Machine-learning estimates, not calculations

ML-predicted HSE06 gives interstitial Cr next to interstitial H in sapphire (Al2O3) a pair binding energy for a Fermi level at the valence band's top of -0.97 eV.
ML-HSE06 predicts that the Nb_Zr-W_Zr pair in baddeleyite (ZrO2) has a binding energy at E_F = the host's own trapped hole's level of -0.14 eV.
surrogate DFT-HSE06 gives a pair made of yttrium incorporated on the silicon sublattice and vanadium incorporated on the carbon sublattice in 4H-carborundum a pair binding energy for vanadium_C²⁺ + Y_Si⁰ ⇌ (vanadium_C-Y_Si)²⁺ (isolated defects minus complex) of 1.61 eV.
estimated HSE06 gives the nearest-neighbour configuration of Be on the Hf sublattice and Ta substituting for Hf in monoclinic HfO2 (P21/c) a stabilization energy of the pair in Be_Hf(-2) + Ta_Hf(0) → Be_Hf–Ta_Hf(-2) of 0.23 eV.